Calculated results with some random noise added

approximate HSE06 gives Sr at a site normally held by Zr and Sr occupying one Zr site side by side in baddeleyite (ZrO2) (remark: the host may rearrange around Sr_Zr–Sr_Zr(0); the host may rearrange around Sr_Zr–Sr_Zr(-2)) a location of ε(0/-2) above the valence band edge of 1.53 eV. approximate HSE06 gives Si occupying one In site directly beside the In monovacancy in bixbyite In2O3 [Ia-3] (remark: the host may rearrange around Si_In–v_In(+2); the host may rearrange around Si_In–v_In(+1)) a +2/+1 thermodynamic level (from VBM) of 0.41 eV. approximate HSE06 predicts that the nearest-neighbour pair of O occupying one S site and a vacancy left by a missing S atom in tungstenite (WS2) [P63/mmc] has a transition level above valence band (0/-1) of 0.77 eV. approximate HSE06 predicts that the 1NN complex of the Na_i defect with Zn at a site normally held by Si in Si-I has a transition level for 0/-1 relative to the VBM of 0.29 eV. approximate HSE06 predicts that C substituting for Si adjacent to a single Ge atom replacing Si in beta-Si3N4 has a position of the +1/0 level above the VBM of 0.77 eV. approximate HSE06 predicts that Zn at a site normally held by Ga adjacent to the V_Ga defect in zinc-blende GaSb has a ε(-3/-4) above the valence band maximum of 0.35 eV. approximate HSE06 predicts that B at a C site paired with Cl at a C site in 4H-SiC [P63mc] has a ε(+2/+1) referenced to the valence band edge of 2.34 eV. approximate HSE06 predicts that Cl on O's site next to Li on Ga's site in monoclinic Ga2O3 (remark: the host may rearrange around Cl_O–Li_Ga(+2)) has a ε(+2/+1) − E_V of 0.37 eV. approximate HSE06 predicts that the B_Ge-N_Ge pair in diamond-cubic Ge has a position of the -1/-3 level above the VBM of 1.01 eV. approximate HSE06 predicts that C replacing an Al atom paired with Si in place of one Al atom in α-Al2O3 [R-3c] (remark: C_Al–Si_Al(-2) has rearranged away from the named sites; the host may rearrange around C_Al–Si_Al(-2); C_Al–Si_Al(-3) has rearranged away from the named sites; the host may rearrange around C_Al–Si_Al(-3)) has a transition level above valence band (-2/-3) of 6.15 eV. approximate HSE06 predicts that interstitial H next to interstitial O in polar orthorhombic HfO2 has a ε(-1/-3) referenced to the valence band edge of 4.28 eV. approximate HSE06 gives an extra H atom between lattice sites in the first coordination shell of a vacant N site in cubic BN (remark: v_N–H_i(-1) can rearrange into a lower defect; v_N–H_i can rearrange into a lower defect) a transition level above valence band (0/-1) of 5.37 eV.